* 69.4HfO2·28.6ZrO2·2Ta2O5 glass: ML-r2SCAN with HSE06's shift (remark: a learned potential made the glass; this method failed a lab check) predicted Tauc gap 5.15 eV